A fitted model's guesses (not simulated directly)

YW2Au2 (112) (P4/mmm) by ML-r2SCAN meta-GGA -> surface energy 1.73 J/m2
KTaO3/NaSbO3 heterojunction on KTa0.5Nb0.5O3(001) by an ML model of a dielectric-dependent hybrid with spin–orbit coupling (remark: this method failed a lab check) -> electron barrier from the first layer into the second -1.34 eV
β-Ga2O3/β-Ga0.5Al1.5O3 heterojunction on β-Ga2O3(010) by an ML model of a dielectric-dependent hybrid with spin–orbit coupling (remark: this method failed a lab check) -> hole barrier from the first layer into the second 0.13 eV
amorphous indium lutetium tin oxide (In0.38Lu0.38Sn0.24O1.62) by ML-r2SCAN meta-GGA (remark: a learned potential made the glass) -> static dielectric constant 15.7
a-Te-As-Ge-Si-Se (21 at.% As, 19 at.% Ge, 18 at.% Si and 9 at.% Se, balance Te) by ML-r²SCAN+D3 (remark: a learned potential made the glass) -> predicted gap without tail states 1.22 eV
Ag2MgSnO4 (C2/m), lithium at an interstitial site, in the growth that favours it most by ML-r²SCAN with HSE06 band edges (remark: further charges may be stable) -> formation energy with Fermi level in mid gap 1.21 eV
MnHC2N3 (P21/c) by ML-r2SCAN meta-GGA -> bulk modulus 40.0 GPa
BaLa3AuTe2 (111) (P4/nmm) by ML-DFT (PBEsol) -> surface energy 0.60 J/m2
Sn(HF)(HNO3)15(XeF2)12(NO3)Xe3F7 (Cm) by ML-r²SCAN+D4 -> predicted band gap 2.16 eV
BaFe2GeSe6 (P-1), neutral Se vacancy, Se-rich by ML-r2SCAN meta-GGA -> formation energy 1.28 eV
SrCl2 (111)/hexagonal MoS2 (0001) by ML-r²SCAN+rVV10 with HSE06 band edges -> valence offset (film less substrate) -2.36 eV
ordered In4.5Al0.5O4 (P-3m1) by ML-r2SCAN meta-GGA -> bulk modulus 79 GPa
Pnma NiGe(001) on P-4m2 InGaP2(001) [zincblende (100)] by ML-r²SCAN+rVV10 (remark: this method failed a lab check) -> work of separation 1.60 J/m²
Y3Ag3Bi3Te8 (R-3m), (0001) surface by ML-r2SCAN meta-GGA -> surface energy 0.14 J/m2
Ba2NiBiN (P4/mmm), Bi and Ba on each other's sites, charge: 0 by ML-r2SCAN meta-GGA -> energy to exchange two nearby atoms 4.12 eV
monolayer GaS on ZrSiS by ML-r²SCAN+rVV10 -> unrelaxed work of separation 0.26 J/m²
Ag2InAlTe4 (I-4), magnesium substitutional on indium by ML-r²SCAN+rVV10 with HSE06 band edges (remark: further charges may be stable) -> transition level above valence band (0/-1) 0.04 eV
Sr2Al2As4Pt2O13 (P-1) by ML-r²SCAN, with HSE06's ε∞ -> static dielectric constant 8.2
PdTi electrode on amorphous HfO2, with 4.5 interfacial O atoms per nm² by ML-r2SCAN meta-GGA (remark: a learned potential made the glass; this method failed a lab check) -> effective work function 3.95 eV
Rb2Mn3Te4 (Ibam), one rubidium and one tellurium atom with their lattice sites swapped, charge: 0 by ML-r²SCAN+rVV10 -> energy to exchange two nearby atoms 4.39 eV
Mg3ScSi3Pd4 (11-2) (Cm) by ML-r2SCAN meta-GGA -> surface energy 1.25 J/m2
V2Zn7O12 (Cmmm) by ML-r2SCAN meta-GGA -> hole mass 1.58 m_e
CsRbNpO4 (I4mm) by ML-r2SCAN meta-GGA -> electron effective mass 2.21 m_e
ErAuO3 (P-1) by ML-PBE0 -> static dielectric constant 12.6